crystal  space group  functional  remark  result
CuSe2(010)/Si3Ge(110) [diamond structure (100)] contact  -  ML-r2SCAN+rVV10 with HSE06 band edges  this method failed a lab check  electron Schottky barrier 0.41 eV
Sr3Ga4Sn4  Immm  ML-r²SCAN  -  ρ(300 K) 52 μΩ cm
NaTh2Te3  P63/mmc  ML-r²SCAN  -  ΔE_f -1.29 eV atom⁻¹
Li3Mg2Ni2RuO8  Fmm2  ML-r2SCAN+U  -  predicted band gap 0.92 eV